Crystal; Space group; System; Theory; Thermal-conductivity-weighted median phonon group velocity [km/s]
PrV3Bi3BrO13; P6222; at 300 K; ML-r²SCAN; 1.8
Br3Y; R-3; T = 300 K; ML-r²SCAN+rVV10; 1.3
Sr3Ta6Si4O26; P-62m; at 300 K; ML-r²SCAN; 2.2
As2CuMn2O8; P-1; T = 300 K; ML-r²SCAN+U; 2.7
HoO4Ta; I4_1/a; T = 300 K; ML-r²SCAN; 2.6
Mg3Zn2As10; P422; at 300 K; ML-r²SCAN+rVV10; 2.2
ScGa7As8; F-43m; at 300 K; ML-r²SCAN; 2.3
CaCrGaO10Sc; P4/n; T = 300 K; ML-r²SCAN+U+rVV10; 2.8
Ga2O4Sr; Fd-3m; T = 300 K; ML-r²SCAN; 3.0
AcLiO12P4; C2/c; T = 300 K; ML-r²SCAN; 2.5
AgGaTe2; Cc; at 300 K; ML-r²SCAN; 1.5
CaSr4Te5; I4/mmm; T = 300 K; ML-r²SCAN+rVV10; 1.8
ZnPt(CN)6; Fm-3m; at 300 K; ML-r²SCAN; 3.2
Lu5O12Sc3; Ia-3d; T = 300 K; ML-r²SCAN; 2.6
FGdSe; P4/nmm; T = 300 K; ML-r²SCAN; 2.3
tetragonal Ge2Lu2O7; -; T = 300 K; ML-r²SCAN; 2.7
Zn8Ni4Pt3O15; Cc; at 300 K; ML-r²SCAN; 2.5
NaO12Sn4Te2Tl3; C2/m; T = 300 K; ML-r²SCAN; 1.6
CoPt(CP)6; Fm-3m; at 300 K; ML-r²SCAN; 4.3
BaBO2(OH); P21/c; at 300 K; ML-r²SCAN; 2.2
I3Rh; R-3; T = 300 K; ML-r²SCAN+rVV10; 1.5
MgNiO8W2; P1; T = 300 K; ML-r²SCAN+U; 2.8
Ca2CuO8P2; P-1; T = 300 K; ML-r²SCAN+U; 3.1
Be3FO13Tl7; R3c; T = 300 K; ML-r²SCAN+U; 1.9